Neural-network predictions for materials that may not exist (not calculations)

ML-r²SCAN run on Be4N12P6S in I-43m, no. 217 (remark: without LO-TO splitting) finished: highest-frequency Γ mode without LO–TO splitting = 1189 cm^-1
ML-r²SCAN run on B3CoNbW2 in Cmcm, no. 63 finished: K0 = 330 GPa
ML-r2SCAN+rVV10 run on AuBr4I3K8 in R-3m, no. 166 (remark: without LO-TO splitting) finished: highest-frequency Γ mode without LO–TO splitting = 146 cm^-1
ML-r²SCAN run on La5Ni2Pt3 in C2/c, no. 15 finished: estimated band gap = 0.00 eV
ML-r²SCAN run on Ag4Ir2La in P42/mnm, no. 136 finished: free-carrier plasma frequency = 3.55 eV
ML-r²SCAN run on Be4H12N7Na in P-1, no. 2 finished: electron band mass = 0.57 m_0
ML-r2SCAN+rVV10 with HSE06 band edges run on cubic HfN(100) contact to orthorhombic GeAsSe(001), lattice match 2 (remark: this method failed a lab check) finished: n-type Schottky barrier = 0.99 eV
ML-r²SCAN run on Ta0.56Si0.44O1.66N0.41 glass (remark: a learned potential made the glass) finished: E_form = -2.48 eV/atom
ML-r²SCAN run on V3Ni on amorphous ZrO2 (remark: a learned potential made the glass; this method failed a lab check) finished: effective work function of the metal on the dielectric = 4.03 eV
ML-r2SCAN+U+rVV10 run on Br9Cs3P2 in P63/mmc, no. 194, temperature: 300 K finished: monoisotopic lattice thermal conductivity = 0.37 W/m-K
ML-r²SCAN run on Au5Cu3 in Cmmm, no. 65 finished: free-carrier plasma frequency = 7.88 eV
ML-r²SCAN run on Ti4SiSnC6 in Cm finished: formation energy = -0.46 eV/atom
an ML model of a dielectric-dependent hybrid with spin–orbit coupling run on β-Al0.5In0.5GaO3/β-AlGaO3 on β-Al0.25Ga1.75O3(−201) (remark: this method failed a lab check) finished: band offset VBM(β-Al0.5In0.5GaO3) − VBM(β-AlGaO3) = 0.61 eV
ML-r2SCAN with HSE06's shift run on Ge48As14Sb38 glass (at.%) (remark: a learned potential made the glass; this method failed a lab check) finished: estimated Tauc band gap = 0.27 eV
ML-r2SCAN+rVV10 run on amorphous Ge45Te24As31 (remark: a learned potential made the glass) finished: modulus of elasticity in tension = 38.1 GPa
ML-r2SCAN+rVV10 run on RaCuP2O7 in P-1 finished: estimated band gap = 1.71 eV
ML-DD-r2SCANH with spin-orbit coupling run on Na6Ta5NbBrF35 in P1 finished: estimated band gap = 7.83 eV
ML-HSE run on Cl2ITi in P-1, no. 2 finished: estimated band gap = 2.39 eV
ML-r²SCAN run on AuLaNiSb2Sr in P4/mmm, no. 123 finished: free-carrier plasma frequency = 2.09 eV
ML-r²SCAN run on TiZn2/c-BN(001) contact finished: interfacial energy = 3.10 J m-2
ML-HSE run on GaTaO4 (gallium tantalate) in C2/c, no. 15, (11-1) slab, from the bulk band edges finished: IP = 8.03 eV
an ML model of a dielectric-dependent hybrid with spin–orbit coupling run on junction between KNbxSb1−xO3 (x = 0.5) and YScO3, pseudomorphic on Ba0.5Pb0.5Hf0.75Ti0.25O3(001) (remark: this method failed a lab check) finished: band offset CBM(YScO3) − CBM(KNb0.5Sb0.5O3) = 2.40 eV
ML-r2SCAN with HSE06 band edges run on TiCu/In2AsP(110) contact (remark: this method failed a lab check) finished: n-type Schottky barrier = -0.14 eV
ML-r²SCAN run on Al2AsY3 in P4132, no. 213, point defect V_As^{0}, As-rich conditions finished: formation enthalpy = 3.86 eV
ML-r2SCAN+rVV10 run on Sr3Te4Zn in P-43m, no. 215 finished: estimated band gap = 1.82 eV
ML-r2SCAN+rVV10 run on Pt(111) on S-ended Ti2SC(0001) (211 MAX structure) (remark: this method failed a lab check) finished: interface separation energy = 1.95 J m-2
ML-r²SCAN run on As2KMn4P5Sr2 in P1, no. 1 finished: static dielectric constant κ = 19.5
ML-HSE run on CaIn2P2 in P63/mmc, no. 194 finished: static dielectric constant κ = 16.2
ML-r2SCAN with HSE06 band edges run on LuO6Y3 in C2, no. 5, point defect N_O, in the growth regime where the defect forms most readily (remark: further charges may be stable) finished: defect formation energy at mid-gap = 1.73 eV
ML-r2SCAN+U and HSE06 run on H2La4Li3O3S6Ta in P21/c, no. 14 finished: static dielectric constant κ = 18.5
ML-HSE06 with spin–orbit coupling run on junction between In0.3125Al0.6875As0.6875P0.1875Sb0.125 and Al0.75Ga0.25As0.9375Sb0.0625, pseudomorphic on InP(001) (remark: this method failed a lab check) finished: band offset CBM(Al0.75Ga0.25As0.9375Sb0.0625) − CBM(In0.3125Al0.6875As0.6875P0.1875Sb0.125) = -0.07 eV
an ML model of a dielectric-dependent hybrid with spin–orbit coupling run on junction between KTaO3 and SrxPb1−xHfO3 (x = 0.5), pseudomorphic on SrZr0.25Sn0.75O3(001) (remark: this method failed a lab check) finished: band offset VBM(KTaO3) − VBM(Sr0.5Pb0.5HfO3) = -0.87 eV